Properties predicted by machine learning (not simulated directly).

Task: estimate the ML-r²SCAN+rVV10 result for the Pu$_{2}$C/monolayer MoSe$_{2}$ junction.
Answer: unrelaxed work of adhesion 1.34 J m-2

Q: What does ML-DFT-r2SCAN give for the (101) surface of CaCN2 (I4/mcm)?
A: The E$_{surf}$ is 0.67 J m-2.